Estimates from a network trained on simulations for known or invented materials (not simulated directly)

When the (11-20) face of Ba8Zn3FeBr8O8 in R3m, no. 160 is calculated with ML-r2SCAN+rVV10, the ionization potential (IP) is 3.19 eV.
We ran ML-HSE06 on a learned potential's paths on tellurium vacancy hopping in NaLi3ZnTeO6 in R3m, no. 160 (ion charge: 2, path: the easiest) and found that its E_mig is 2.12 eV.
We ran ML-r2SCAN on TiMoPd6 in P4/mmm, no. 123 and found that its K_0 is 204 GPa.
We ran ML-r2SCAN+rVV10 with HSE06 band edges on monolayer MoSi2N4 on TaS2 (remark: this method failed a lab check) and found that its n-type SBH is 1.99 eV.
We ran ML-r2SCAN+rVV10 with HSE06 band edges on P on S's site in WMoS4 in P-3m1 (in the growth that favours it most) (remark: further charges may be stable) and found that its formation energy (E_F = E_g/2) is 0.56 eV.
When TiRhB in P2/m, no. 10 is calculated with ML-r2SCAN, the K_0 is 238 GPa.
When Nb2Ru4Br24O3 in R-3m, no. 166 is calculated with ML-r2SCAN+rVV10, the electron effective mass is 7.8 m₀.
When sulfur replacing phosphorus in Cu4SiP8 in I4_1/a, no. 88 (optimal growth conditions for forming the defect) is calculated with ML-r2SCAN with HSE06 band edges (remark: further charges may be stable), the formation energy (E_F = E_g/2) is 1.18 eV.
When W0.91Zr0.09O1.838N0.715 glass is calculated with ML-r2SCAN (remark: a learned potential made the glass), the ε(0) is 15.9.
When K2NaSbCl6 in P2_1/c, no. 14 is calculated with ML-r2SCAN+rVV10, the hole effective mass is 5.6 m₀.
When the interface between Pb (111) and CaWO4 (112) is calculated with ML-r2SCAN+rVV10 (remark: this method failed a lab check), the work of separation (WoS) is 0.34 J m⁻².
When CsNaCeAg4Cl10 in P-31c, no. 163 is calculated with ML-r2SCAN+rVV10, the direction-averaged phonon thermal conductivity of the isotopically pure crystal at 300 K from the Boltzmann transport equation with r2SCAN is 0.40 W m⁻¹ K⁻¹.
We ran ML-r2SCAN+rVV10 with HSE06 band edges on P-6m2 MoP(0001) on P-3m1 MgO2H2(0001) (remark: this method failed a lab check) and found that its n-type SBH is 2.06 eV.
We ran ML-r2SCAN+rVV10 on WSi2 (001) (I4/mmm) with a GaAs (100) (F-43m) overlayer (remark: this method failed a lab check) and found that its work of interfacial separation is 2.19 J m⁻².
We ran ML-r2SCAN+rVV10 on the interface between Al3Sc (111) and PbF2 (111) (remark: this method failed a lab check) and found that its work of separation (WoS) is 0.90 J m⁻².
When Sr6Au5As in Immm, no. 71 is calculated with ML-r2SCAN, the modulus of rigidity is 20.4 GPa.